Caption: Al₃ErO₁₀Sr₄ unit cell. ML-estimated total thermal conductivity: 2.39 W/(m K).

Caption: Ba₂CCl₁₇Zr₆ (space group I4/m) unit cell. ML-estimated total thermal conductivity: 0.58 W/(m K).